Machine-learning estimates for real and hypothetical materials:

We ran ML-r²SCAN+rVV10 on Ge26As16Se58 glass (remark: a learned potential made the glass) and found that its Young's modulus is 17.9 GPa.

We ran ML-DFT (r2SCAN) on the (10-17) surface plane of ErTi2Fe9 (R-3m) and found that its E_vac − EF is 3.84 eV.

We ran ML-r²SCAN+U on Na4Gd3Ta5Re2O18 (P1) and found that its shear elastic modulus is 75 GPa.

We ran ML-HSE06 with spin–orbit coupling on In0.8125Al0.1875As/AlAs on InSb(001) (remark: this method failed a lab check) and found that its CBO (AlAs relative to In0.8125Al0.1875As) is 0.48 eV.